Neural-network predictions (not calculations):

Crystal, Space group, Case, Theory, Remark, Result
Pm-3m K3OI(100) on P3121 Se(10-10), -, -, ML-r²SCAN+rVV10 with HSE06 band edges, -, barrier height for holes going from K3OI to Se -0.36 eV
phenakite-type lithium zinc phosphate, -, -, ML-HSE06, -, ε∞ 2.48
Na3Se2, No. 166, -, ML-PBEsol, -, bulk modulus 22.8 GPa
IrAs, No. 129, -, ML-r²SCAN, -, shear modulus 36.5 GPa
Y5Se2B8, No. 127, -, ML-r²SCAN, -, shear modulus 90 GPa
amorphous 66.4Li2O·27.6GeO2·6Al2O3, -, -, ML-r²SCAN+rVV10, a learned potential made the glass, elastic modulus 80 GPa
Ca2SrHgO4(111) slab, No. 10, from the bulk band edges, ML-HSE06, -, ionization potential (IP) 5.05 eV
Mg2RuH6, Fm-3m, "(331) surface, from the bulk band edges", ML-r²SCAN, -, ionization potential (IP) 6.25 eV